Compound & Method & Remark & Result \\
\hline
amorphous Pb46Ga44Si10 oxide & ML-r²SCAN+rVV10 & a learned potential made the glass & ΔE_form -1.9 eV/atom \\
amorphous Bi0.86Zr0.14O1.57 & ML-r²SCAN+rVV10 & a learned potential made the glass & elastic modulus (E) 48 GPa \\